ML-r2SCAN+rVV10 with HSE06 band edges gives a rhombohedral Ni3Se2(10-11) contact to orthorhombic CrSBr(001) (remark: this method failed a lab check) an n-type Schottky barrier height of 0.26 eV. an ML model of a dielectric-dependent hybrid+SOC gives the junction between AgNbO3 and SrTiO3, (001) orientation, at the in-plane lattice constant of SrZrO3 (remark: this method failed a lab check) a ΔEc (second layer relative to the first layer) of 0.55 eV. ML-r2SCAN+rVV10 predicts that monoclinic Y6TeSe5 (C2/m) has a bulk modulus of 81 GPa. ML-r2SCAN+rVV10 with HSE06 band edges predicts that Cmcm Hf3AlN(001) on P3121 GeO2(10-10) (remark: this method failed a lab check) has an n-type Schottky barrier height of 0.38 eV. ML-r2SCAN gives trigonal rubidium calcium tin fluoride Rb3Ca2SnF9 (P-3m1) a CBM effective mass of 1.23 m0. ML-r2SCAN+rVV10 predicts that Tl(0001)/andalusite-structured Al2SiO5(001) (remark: this method failed a lab check) has an ideal work of separation (W_sep) of 0.55 J m-2. ML-HSE06 gives orthorhombic manganese iron nitride Mn2FeN3 (Cmcm) an estimated band gap Eg of 0.00 eV. ML-r2SCAN+rVV10 predicts that the (01-12) surface plane of trigonal Mg4MnO4N (P3_121) has a VBM depth below vacuum of 3.51 eV. ML-r2SCAN predicts that amorphous Hf44Al33Sr23 oxynitride with 38% N (remark: a learned potential made the glass) has an εs of 15.1. ML-r2SCAN predicts that Nb4NiBi2 (I4/mcm) has a bulk modulus of 117 GPa. ML-r2SCAN with HSE06 band edges predicts that a S vacancy defect in orthorhombic Ge6S7 (Cmcm) (remark: further charges may be stable) has an ε(+1/0) − Ev of 0.53 eV. ML-HSE06+SOC gives GaN/Mg0.3125Zn0.6875O on GaN(0001) (remark: this method failed a lab check) a ΔEv (first layer relative to the second layer) of 0.20 eV. ML-r2SCAN+D3 predicts that non-crystalline Ge–Si–As–S (9 at.% Ge, 6 at.% Si, 59 at.% As and 26 at.% S) (remark: a learned potential made the glass) has an energy of formation (E_form) of -0.06 eV per atom. ML-r2SCAN+rVV10 on a learned potential's paths gives vacancy-mediated Rb self-diffusion in trigonal rubidium bismuth selenide RbBi3Se4 (P-3m1) (path: the easiest) a migration barrier Em of 0.94 eV. ML-r2SCAN predicts that non-crystalline Mo–W–N (45 at.% Mo, 24 at.% W and 31 at.% N) (remark: a learned potential made the glass) has a formation energy relative to the pure elements of -0.02 eV per atom. ML-r2SCAN+rVV10 with HSE06 band edges predicts that TiN(001) on Ti-ended CaTiO3(010) (orthorhombic perovskite structure) has an n-type Schottky barrier height of 0.15 eV. ML-r2SCAN predicts that the interchange of one Ti atom and one W atom in cubic TiW3 intermetallic (Fm-3m) (charge: 0) has an energy cost of swapping two nearby atoms of -0.19 eV. an ML model of the study of a defect (r2SCAN+rVV10, against HSE06's band edges) gives interstitial H in InP (P63mc) (remark: further charges may be stable) a ΔEf of the defect at midgap under optimal growth conditions for its formation of 1.73 eV. ML-r2SCAN+U gives orthorhombic Ba3DyMn2Fe2O10 (Pmma) (remark: without LO-TO splitting) a highest-frequency Γ mode without LO–TO splitting of 689 cm^-1. ML-r2SCAN+rVV10 gives Na(110)/rhenium diboride-structured ReB2(11−20) (remark: this method failed a lab check) an ideal work of separation (W_sep) of 1.77 J m-2. ML-r2SCAN predicts that rhombohedral Np3Ag4P3S9 (R3) has a bulk modulus of 46.4 GPa. ML-r2SCAN+rVV10 with HSE06 band edges gives Fm-3m Ca(111) on P63mc BeO(10-10) (remark: this method failed a lab check) an n-type Schottky barrier height of 3.94 eV. ML-r2SCAN with HSE06 band edges predicts that Te on the Bi site in cubic ZrCoBi intermetallic (F-43m) (remark: further charges may be stable) has an ε(+1/0) − Ev of 1.30 eV. ML-r2SCAN gives monoclinic strontium scandium rhodium oxide Sr2ScRhO6 (P2_1/c) an estimated band gap Eg of 0.00 eV.